Calculated results with some random noise added

According to approximate HSE06, Mg on Hf's site next to Si on Hf's site in HfZrO4 [Pc] (an ordered alloy) (remark: some electrons of Mg_Hf–Si_Hf(-4) may be the host's own; Mg_Hf–Si_Hf(-4) may not be converged) has a -2/-4 level relative to the VBM of 5.31 eV.
According to approximate HSE06, Cd on Ga's site next to a vacancy of Ga in wurtzite GaN [P63mc] (remark: Cd_Ga–v_Ga(-4) may not be converged; Cd_Ga–v_Ga can rearrange into a lower defect) has a -3/-4 level, VBM-referenced of 3.19 eV.
According to approximate HSE06, a complex of a La atom occupying a Hf site and a vacancy on the O site in HfO2 [Pca21] has a 0/-1 thermodynamic level (from VBM) of 4.65 eV.
According to approximate HSE06, lithium in place of one zinc atom paired with zinc in place of one gallium atom in crystalline InGaZnO4, with Ga and Zn ordered in rows has a 0/-1 charge-state transition energy above the VBM of 0.74 eV.
According to approximate HSE06, Mg on Al's site next to N on O's site in θ-Al2O3 has a +2/+1 thermodynamic level (from VBM) of 0.47 eV.
According to approximate HSE06, a single C atom replacing N immediately neighbouring a single N vacancy in sinoite (Si2N2O) (remark: C_N–v_N can rearrange into a lower defect) has a transition level above valence band (-1/-2) of 4.5 eV.
At the approximate HSE06 level, a nearest-neighbor pair of substitutional N on the O sublattice and Ge on the In site in bixbyite In2O3 [Ia-3] shows an energy of the +3/0 transition above the valence band top of 1.19 eV.
According to approximate HSE06, a Ti_Ga substitution beside sulfur on the oxygen site in β-Ga2O3 [C2/m] has a ε(+1/0) − E_V of 3.13 eV.
According to approximate HSE06, Si vacancy in hafnon, HfSiO4 (remark: v_Si(0) can rearrange into a lower defect; v_Si can rearrange into a lower defect) has a transition level for 0/-1 relative to the VBM of 2.27 eV.
At the approximate HSE06 level, the nearest-neighbour pair of a single N atom replacing O and Cl occupying one O site in m-ZrO2 (remark: the host may rearrange around Cl_O–N_O(+2)) shows a location of ε(+2/0) above the valence band edge of 1.88 eV.
At the approximate HSE06 level, a vacancy left by a missing O atom directly beside a vacant O site in wurtzite ZnO [P63mc] shows a +2/0 level relative to the VBM of 1.53 eV.
According to approximate HSE06, Si substituting for Al beside substitutional Ca on the Al sublattice in wurtzite AlN [P63mc] (remark: at or just beyond a band edge in HSE06) has a thermodynamic charge transition level (0/-2) from the valence band of 6.32 eV.